These calculated values have been blurred a little, so none is exact

A nearest-neighbor F_N–V_Ga pair in GaN was studied in approximate HSE, where its transition level above valence band (+2/+1) equals 0.45 eV.
Zr on Al's site next to a vacancy of Al in wurtzite AlN (P63mc) was studied in approximate HSE, where its transition level above valence band (+2/+1) equals 0.18 eV.
Within approximate HSE, a nearest-neighbor Sr_Hf–W_Hf pair in baddeleyite-type HfO2 is found to have a transition level above valence band (-2/-3) of 5.23 eV.
Sb migration by the interstitial mechanism in BN (F-43m) (zinc-blende, charge -1) was studied in approximate r²SCAN, where its migration barrier (in all three dimensions) equals 5.87 eV.